Task: estimate the ML-r2SCAN result for the neutral Va<sub>N</sub> defect in Ba<sub>2</sub>AgZnN (P2<sub>1</sub>/m, no. 11) (nitrogen-rich environment).
Answer: formation energy 1.30 eV

Task: estimate the ML-r2SCAN result for the neutral Va<sub>Ni</sub> defect in La<sub>2</sub>Ni<sub>2</sub>GeSi (P4mm, no. 99) (nickel-rich environment).
Answer: formation energy 1.06 eV

Task: estimate the ML-r2SCAN result for the neutral Va<sub>O</sub> defect in CaGa<sub>2</sub>O<sub>4</sub> (P-62m, no. 189) (oxygen-rich environment).
Answer: formation energy 4.24 eV

Task: estimate the ML-r2SCAN result for the neutral Va<sub>N</sub> defect in ZnN (C2/m, no. 12) (nitrogen-rich environment).
Answer: formation energy 0.59 eV

Q: What does ML-r2SCAN+rVV10 give for a neutral Se vacancy in Sr4YAsSe4 (I4/m) (Se-rich)?
A: The formation energy is 5.07 eV.

Task: estimate the ML-r2SCAN result for a neutral As vacancy in Si7Bi2As14Pt (I4mm) (As-rich).
Answer: formation energy 1.30 eV

Task: estimate the ML-r2SCAN result for the neutral Va<sub>Co</sub> defect in CoAsP (P2<sub>1</sub>, no. 4) (cobalt-rich environment).
Answer: formation energy 3.62 eV

Task: estimate the ML-r2SCAN result for the neutral Va<sub>O</sub> defect in Sr<sub>6</sub>Ni<sub>3</sub>O<sub>10</sub> (Immm, no. 71) (oxygen-rich environment).
Answer: formation energy 1.68 eV

Q: What does ML-r2SCAN give for the neutral Va<sub>Mg</sub> defect in MgCd<sub>2</sub>N<sub>2</sub> (P-3m1, no. 164) (magnesium-rich environment)?
A: The formation energy is 3.74 eV.

Q: What does ML-r2SCAN give for the neutral Va<sub>O</sub> defect in SnNbO<sub>4</sub> (I4<sub>1</sub>md, no. 109) (oxygen-rich environment)?
A: The formation energy is 4.04 eV.

Task: estimate the ML-r2SCAN result for a V(Se) (q = 0) center in tetragonal Al2BiSe4 (P4/nnc) (at the Se-rich extreme).
Answer: formation energy 3.34 eV

Task: estimate the ML-r2SCAN result for the neutral Va<sub>Ga</sub> defect in AuGa<sub>5</sub> (I4/mcm, no. 140) (gallium-rich environment).
Answer: formation energy 0.14 eV